Ca2Ti13O22 in C2, #5 was studied in ML-r²SCAN+U shifted to the HSE06 gap, where its n_∞ equals 2.53.

Y4Cu3Ag6Cl3O24 in P-1, #2 was studied in ML-r²SCAN shifted to the HSE06 gap, where its n_∞ equals 2.55.

Within ML-r²SCAN+rVV10 shifted to the HSE06 gap, Cs2FeSe2 in Ibam, #72 is found to have a n_∞ of 2.10.

Within ML-r²SCAN+rVV10 shifted to the HSE06 gap, Ca3MgI2Cl6 in C2/m is found to have a n_∞ of 1.76.